This document contains no calculations or measurements, only machine-learned estimates of what each named method would give. Some random noise has been added.

Using ML-estimated HSE06, we find that the binding energy E_b (neutral defects, positive if bound) for a pair made of Cu at an interstitial site and a Si atom occupying a P lattice site in gallium monophosphide is 1.57 eV.
The ML-estimated HSE06 value of the binding energy Eb for neutral defects (positive means attraction) for the Pt–Se complex (Ptᵢ–Se(Ge)) in zinc-blende Si₀.₅Ge₀.₅ (an ordered alloy) is 1.1 eV.
This section concerns RuAl(110) in contact with YAlO$_{3}$(100) across an interface containing 1.2e15 atoms/cm² of sulfur (remark: not checked against measurements), whose relaxed separation work (lower of the values for leaving the impurity on the film or on the substrate) in ML-estimated r2SCAN is 0.19 J m-2.
With ML-estimated r2SCAN, the bulk-to-interface segregation energy for Sc$_{5}$Si$_{3}$ on Si(111) with the Cl_i defect at the interface (remark: an idealized interface) is about -5.74 eV.
For N-ended ε-TaN-type TaN(11$\bar{2}$1) covered first with 2.9 atoms of silicon per square nanometre and then with NiAl(110) (remark: this method has passed no lab check, and failed one on pairs that react), the work of separation (relaxed, with the impurity staying on whichever surface gives the lower energy) expected from ML-estimated r2SCAN+rVV10 is about 2.40 J m-2.
In ML-estimated HSE06, the binding energy for neutral pair from neutral constituents (energy released on pairing) associated with the silver interstitial neighboring the sodium interstitial in fluorite ceric oxide is 1.2 eV.
ML-estimated HSE06 | an interstitial cobalt atom trapped by the vacancy-centred Se2V cluster in diamond cubic Si (Fd-3m) (remark: all defects neutral) | stepwise interstitial binding energy | 2.25 eV
Turning to tin on the Si sublattice at the buried interface of Ru$_{2}$Si-covered SiGe(001) (remark: an idealized interface), the ML-estimated r2SCAN energy of segregation (dopant at the optimal interface site minus dopant in the semiconductor) amounts to -0.2 eV.
Density functional theory with ML-estimated HSE06 puts the complex binding energy (positive if bound) for neutral pair from neutral constituents for an O-site vacancy neighboring As substituting for O in Ga1 In1 O4 Zn1 (P2/m, alloy with ordered site occupancy) at 1.6 eV.
The value we adopt for the ML-estimated HSE06 pair binding energy (neutral defects, isolated defects minus complex) of interstitial Fe next to interstitial Mn in rutile TiO2 (P42/mnm) is about 0.1 eV.
We consider the Au–Cl complex (Au_Al–Cl_O) in corundum (aluminum oxide), for which the ML-estimated HSE06 binding energy of the complex (energy cost of separating the pair) for neutral defects is about 6.3 eV.
Applied to the Nb$_{5}$Si$_{3}$/Ge(001) interface with an interstitial platinum atom (remark: an idealized interface), ML-estimated r2SCAN gives the segregation energy (negative when the best interface site is more stable than a site inside the semiconductor) as -2.9 eV.
Within the ML-estimated r2SCAN approximation, the segregation energy (negative when the best interface site is more stable than a site inside the semiconductor) for VSi$_{2}$ on Ge(110) with an interstitial palladium atom at the interface (remark: an idealized interface) takes the value -2.2 eV.
In the ML-estimated r2SCAN+rVV10 description of Ru(0001) on tungsten carbide-type TaN(10$\bar{1}$0) with chlorine at 5.9 atoms per nm² between them (remark: this method has passed no lab check, and failed one on pairs that react), the work of adhesion (energy per area to part the interface into relaxed surfaces, leaving the impurity where the energy is lower) is 0.3 J m-2.
In this work, the minimum segregation energy (interface minus semiconductor interior, at the most favourable site) for an interface between YRh and Si(001) containing copper at an interstitial site (remark: an idealized interface) at the ML-estimated r2SCAN level is about -2.1 eV.
